README: all listed values are machine-learned estimates of what the stated method would give and should not be cited as calculations or measurements. Some random noise has been added.

We report the ML-estimated r²SCAN segregation energy for an extra Ni atom between lattice sites at the Si(110) face beneath a layer of ZrSi (remark: an idealized interface) as about -1.92 eV.
Q: What is the ML-estimated r2SCAN+rVV10 relaxed adhesion energy (work per area to split the interface, minimized over which surface keeps the impurity) for In(101)/WSi2(001) with S at a coverage of 0.78 ML between film and substrate (remark: this method has passed no lab check, and failed one on pairs that react)? A: 0.9 J m-2.
For an interface holding 3.0e14 Zr atoms per square centimetre between Ag(001) and Nb2O5(111) (remark: this method failed a lab check: a work of adhesion's change between two substrates), the interfacial work of separation (both surfaces relaxed, impurity retained by the one that binds it more strongly) expected from ML-estimated r2SCAN+rVV10 is 1.0 J m-2.
The predicted segregation energy per atom (most stable interface position minus a position inside the semiconductor) for P on the Si sublattice at the interface between Bi (arsenic type) and Si(001) (remark: an idealized interface), using ML-estimated r²SCAN, is -0.50 eV.
Going by ML-estimated HSE06, the association energy (neutral pair from neutral constituents, positive if bound) for Li on Ge's site next to Mo on Ge's site in diamond-cubic Ge (Fd-3m) should be 1.7 eV.
The table lists the ML-estimated r²SCAN segregation energy (minimum dopant energy over interface sites minus its energy within the semiconductor) for substitutional Be on the Si site at the Y0.8Ta0.2O1.7/SiGe3(001) interface (remark: an idealized interface; a learned potential made the glass) as 0.0 eV.
The total neutral-cluster binding energy obtained with ML-estimated HSE06 for a monovacancy with one N and two Se substituted in its first shell in diamond cubic Si is 7.7 eV.
If you need the dopant segregation energy (positive if the dopant prefers the semiconductor interior to every interface site) for a single B interstitial at the Si(110) face beneath a layer of Mo (remark: an idealized interface), ML-estimated r²SCAN gives -3.51 eV.
Question: For Au(111) on WB(112) with N at 12.1 atoms per nm² between them (remark: not checked against measurements), what is the relaxed work of separation (cost per unit area of detaching the film, with the impurity on the more favourable face) in ML-estimated r²SCAN? Answer: 0.26 J m-2.
